Estimated by a model fitted to DFT

Formula  Method  Separation work [J/m²]
1T'-MoTe₂(001)/bcc Nb(110)  ML-predicted r2SCAN+rVV10  1.76
Im-3 IrAs3(100) on I4/mmm PbF4(001)  ML-predicted r2SCAN+rVV10  1.94